formula & space group & case & theory & result \\
\hline
BaIn4Te7 & P4/mbm & (211) surface & ML-r2SCAN+rVV10 & predicted surface gap 1.05 eV \\
YbMn4Cd & F-43m & - & ML-r²SCAN & predicted SOC-corrected band gap 0.00 eV \\
Nb$_{2}$MoN$_{6}$ (niobium molybdenum nitride) & Pmm2 & - & ML-r2SCAN+U and PBEsol+U & frequency of the highest polar LO mode 1053 cm-1 \\
C16H12I2O4PbS & P-1 & - & ML-r2SCAN+rVV10 & elastic stiffness constant C$_{66}$ 7.0 GPa \\